Neural-network predictions for real and hypothetical materials

[ML-DFT (r2SCAN)] Re3Ir13(010) slab in Amm2: surface energy = 3.0 J/m2
[ML-DFT (r2SCAN)] melt-quenched amorphous yttrium-nitrogen (66 at.% Y and 34 at.% N) (remark: a learned potential made the glass): density = 4.8 g/cm³